Surrogate-model predictions

According to ML-HSE06, a complex of the Co interstitial and a single Nb atom replacing Ti at nearest-neighbour separation in anatase TiO2 has a neutral binding energy of -0.15 eV.
At the ML-predicted HSE06 level, the Si_O-W_Zr complex in ZrSiO4 (I41/amd) (remark: shallow levels aren't counted) shows a +4/+3 level relative to the VBM of 1.98 eV.
At the estimated HSE06 level, Sb substituting for Ga and the Mg_Ga substitutional defect side by side in zinc-blende GaAs shows a Fermi-level-dependent binding energy at the valence band's top of 0.54 eV.
According to surrogate HSE06, Mg on Al's site next to interstitial Cr in wurtzite AlN has a stabilization energy of the pair in Mg_Al(-1) + Cr_i(+2) → Mg_Al–Cr_i(+1) of 1.56 eV.